Machine-learning estimates, not calculations

When Ag(i)(+2) in HfO2 (polar orthorhombic) is calculated with estimated r2SCAN, the migration barrier is 1.78 eV.
When Ru(i) in charge state +2 in ZrO2 (monoclinic) is calculated with surrogate HSE06, the migration barrier is 3.48 eV.
When B on Si's site next to interstitial Li in 4H-SiC is calculated with surrogate HSE06, the complex binding energy with E_F at mid-gap is 1.28 eV.
We ran estimated HSE06 on P atom at an interstitial site carrying total charge +3 in rhombohedral YOF and found that its migration energy is 1.57 eV.
When S on N's site next to Sn on B's site in cubic BN is calculated with ML-HSE06, the complex binding energy for total charge 0 is 1.36 eV.
When a C_Si substitution paired with I in place of one O atom in hafnon, HfSiO4 is calculated with surrogate HSE06, the complex binding energy with E_F at mid-gap is 1.78 eV.
We ran ML-predicted HSE06 on N on O's site next to interstitial Cr in periclase (MgO) and found that its binding energy when E_F lies at the conduction band's bottom is 0.39 eV.
We ran estimated r2SCAN on Zn_int(+2) in ZrSiO4 (zircon-type) and found that its migration energy is 0.07 eV.
We ran ML-predicted HSE06 on a nearest-neighbor pair of Sb in place of one C atom and Cr on the C site in cubic diamond (C) and found that its binding energy of the -1 complex is 2.34 eV.
We ran estimated r2SCAN on the +5 state of the Sb interstitial in YF3 (orthorhombic) and found that its long-range migration barrier is 2.38 eV.
When the 1NN complex of substitutional Y on the Al site with Al at an interstitial site in sapphire (Al2O3) is calculated with ML-HSE06, the energy lowering upon pairing, Y_Al(0) + Al_i(+3) → Y_Al–Al_i(+3) is 0.43 eV.
We ran ML-predicted HSE06 on Ti_Zn + V_Zn complex in the 0 charge state in zinc-blende ZnTe and found that its migration barrier is 1.44 eV.
We ran estimated r2SCAN on interstitial Fe in the +3 charge state in SiO2 [P3221] (α-quartz) and found that its migration barrier is 0.32 eV.
We ran ML-estimated HSE06 on the Ag_Si-C_Si complex in silicon and found that its binding energy, neutral complex from neutral partners is 0.77 eV.
We ran surrogate r2SCAN on interstitial Ag atoms, q = +2 in GeO2 [P3121] (α-quartz) and found that its activation energy for migration is 0.28 eV.
When migration of interstitial titanium in ZnO [P63mc] (wurtzite, charge 0) is calculated with ML-predicted HSE06, the migration barrier is 1.25 eV.
We ran ML-estimated HSE06 on the N_O-K_i pair in InGaZnO4 [P2/m] (an ordered alloy) and found that its binding energy (positive if they attract) (between neutral defects) is 1.43 eV.
We ran ML-estimated HSE06 on manganese replacing a hafnium atom beside a beryllium atom occupying a hafnium site in HfZrO4 [Pc] (an ordered alloy) (remark: shallow levels aren't counted) and found that its transition level below conduction band (-4/-5) is 0.56 eV.
When the Mn_Ga-S_O pair in β-Ga2O3 [C2/m] is calculated with ML-HSE06 (remark: shallow levels aren't counted), the transition level below conduction band (+1/0) is 2.47 eV.
We ran surrogate r2SCAN on yttrium hopping via vacancies in NiSi [Pnma] (orthorhombic, on Ni's site, paired with a vacancy of Ni) and found that its migration enthalpy is 2.57 eV.
When the fluorine interstitial paired with the vanadium interstitial in bixbyite In₂O₃ is calculated with estimated HSE, the Eb (energy released on pairing) for (Fᵢ–vanadiumᵢ)• formed from Fᵢ′ + vanadiumᵢ•• is 1.03 eV.
We ran ML-HSE06 on the Sb_Ga-Co_i complex in wurtzite GaN (remark: shallow levels aren't counted) and found that its +2/+1 thermodynamic level (from VBM) is 2.79 eV.
When Fe in interstitial configuration in the +2 charge state in anatase TiO2 is calculated with estimated r2SCAN, the migration enthalpy is 0.88 eV.
We ran ML-estimated HSE06 on a Cu interstitial paired with interstitial Ge in diamond-cubic Ge (remark: shallow levels aren't counted) and found that its ε(+1/0) above the valence band maximum is 0.69 eV.